Q: What does ML-DFT-r2SCAN give for Sm2Ga3CuP2S5 (space group R3m)?
A: The K0 is 74 GPa.